Calculated results with some random noise added

According to approximate hybrid DFT (HSE06), Sn on Si's site next to interstitial Cu in alpha-quartz SiO2 [P3221] has a pairing energy (positive = bound) for Sn_Si^× + Cu_i^•• ⇌ (Sn_Si-Cu_i)^•• of 0.62 eV.
At the approximate DFT (r2SCAN) level, interstitial Mo (Mo_i) diffusion in 3C-CSi [F-43m] (singly positive, unpaired electrons: 1) shows a three-dimensional migration energy of 1.63 eV.
According to approximate hybrid DFT (HSE06), a defect pair of Si at the Hf position and N at the O position (SiHf–NO) in HfO4Zr [Pc] (modeled as an ordered alloy) (remark: N_O–Si_Hf(+5) has rearranged away from the named sites; N_O–Si_Hf(+5) may not be converged; N_O–Si_Hf(+4) has rearranged away from the named sites) has an ε(4+/5+) − E_v of 1.22 eV.
At the approximate hybrid DFT (HSE06) level, a defect pair of W at the Hf position and Si at the Hf position (WHf–SiHf) in monoclinic HfO2 [P2_1/c] shows a pairing energy (positive = bound) for Si_Hf^× + W_Hf^× ⇌ (Si_Hf-W_Hf)^× of -0.28 eV.
At the approximate DFT (r2SCAN) level, interstitial Cu (Cu_i) diffusion in bulk 2H-S2W [P6_3/mmc] (singly positive) shows a migration energy for two-dimensional diffusion in the (0 0 1) plane of 0.34 eV.
At the approximate hybrid DFT (HSE06) level, a defect pair of S at the As position and Mg at the Ga position (SAs–MgGa) in AsGa shows a pairing energy (positive = bound) for Mg_Ga′ + S_As^• ⇌ (Mg_Ga-S_As)^× of 1.14 eV.
According to approximate hybrid DFT (HSE06), a defect pair of Li at the Al position and C at the N position (LiAl–CN) in AlN (remark: C_N–Li_Al(+3) can rearrange into a lower defect; C_N–Li_Al(+2) has rearranged away from the named sites; C_N–Li_Al can rearrange into a lower defect) has an E_c − ε(2+/3+) of 4.89 eV.
At the approximate hybrid DFT (HSE06) level, a defect pair of Sn at the Ga position and C at the Ga position (SnGa–CGa) in GaN shows a pairing energy (positive = bound) for neutral defects of 1.66 eV.
At the approximate hybrid DFT (HSE06) level, C on O's site next to Ti on Ga's site in beta-Ga2O3 [C2/m] shows a pairing energy (positive = bound) for C_O′ + Ti_Ga^× ⇌ (C_O-Ti_Ga)′ of 1.06 eV.
According to approximate hybrid DFT (HSE06), a defect pair of Ti at the Al position and C at the Al position (TiAl–CAl) in α-Al2O3 (remark: C_Al–Ti_Al(0) has rearranged away from the named sites) has a pairing energy (positive = bound) for C_Al^× + Ti_Al^× ⇌ (C_Al-Ti_Al)^× of 1 eV.
At the approximate hybrid DFT (HSE06) level, Li on Zn's site next to a vacancy of Zn in wurtzite ZnO [P63mc] shows an ε(3-/2-) − E_v of 1.39 eV.
According to approximate hybrid DFT (HSE06), In on Si's site next to interstitial Si in diamond cubic Si [Fd-3m] has an ε(0/+) − E_v of 0.81 eV.